Rough figures, taken from calculations and perturbed at random

compound  space group  system  functional  remark  E(2-/4-) - E_VBM [eV]
monoclinic HfO2  P21/c  Ca on Hf's site next to Mg on Hf's site  approximate HSE06  the host may rearrange around Ca_Hf–Mg_Hf(-2); Ca_Hf–Mg_Hf(-4) may not be converged  1.67